Surrogate-model predictions

α-Al2O3, F occupying one O site and one Sn atom in place of a host Al atom on neighbouring sites
functional: ML-predicted HSE06
binding energy (attraction positive) for F_O(+1) + Sn_Al(+1) → F_O–Sn_Al(+2): -0.59 eV

wurtzite ZnO, Ca_Zn-V_O complex
functional: ML-HSE06
binding energy for all-neutral constituents: -0.1 eV

monoclinic HfO2, K in place of one Hf atom paired with Se in place of one O atom
functional: surrogate HSE06
binding energy of the pair in charge state -3: 0.71 eV

diamond (C), F on C's site next to interstitial F
functional: ML-estimated HSE06
binding energy at E_F = the conduction band's bottom: 1 eV

4H-SiC, nearest-neighbour configuration of the La-on-Si substitution and Ge on the Si sublattice
functional: ML-predicted HSE06
complex binding energy for total charge +1: 0.03 eV

wurtzite GaN, 1NN complex of one Ti atom in place of a host Ga atom with a single F interstitial
functional: ML-predicted HSE06
complex binding energy for total charge +2: -0.01 eV

silicon, Pd on Si's site next to S on Si's site
functional: ML-HSE06
energy released by the reaction Pd_Si(-1) + S_Si(+1) → Pd_Si–S_Si(0): 1.72 eV

monoclinic ZrO2, Ni interstitial as a nearest neighbour of substitutional As on the Zr site
functional: ML-predicted HSE06
binding energy in the neutral charge state: 1.42 eV

bulk 2H-WS2, substitutional Mn on the W site with one O atom in place of a host S atom as its nearest neighbour
functional: estimated HSE06
binding energy when E_F lies at mid-gap: 0.06 eV

α-quartz SiO2 (space group P3221), Mg on Si's site next to interstitial Cu
functional: ML-predicted HSE06
binding energy (Fermi level at mid-gap): 2.9 eV

Hf0.5Zr0.5O2 in hafnia's polar orthorhombic form, with Hf and Zr in alternate (001) planes, nearest-neighbor pair of a vacancy on the O site and Mg substituting for Zr
functional: estimated HSE06
binding energy (positive if they attract) (Mg_Zr(-2) + v_O(-2) → Mg_Zr–v_O(-4)): -0.47 eV

wurtzite AlN, 1NN complex of the Cd_Al substitutional defect with the N interstitial
functional: estimated HSE06
binding energy with pair and constituents neutral: 2.21 eV

cubic BN, V_B vacancy next to an extra, interstitial nickel atom
functional: surrogate HSE06
binding energy for E_F pinned at the valence band's top: 2.81 eV

rock-salt MgO, Al on Mg's site next to Ge on Mg's site
functional: ML-estimated HSE06
binding energy (positive if they attract) (Al_Mg(+1) + Ge_Mg(-2) → Al_Mg–Ge_Mg(-1)): 1.13 eV